# Neural-network predictions for possibly hypothetical materials (not simulated directly)

According to ML-DFT (r2SCAN), Mg2Ga2SeO4 (P-3m1) has an ε∞ (r2SCAN) of 4.19. According to ML-r2SCAN+U, MnCr2F8 (C2/c) has an effective mass of a hole (m*h) of 10.7 m0.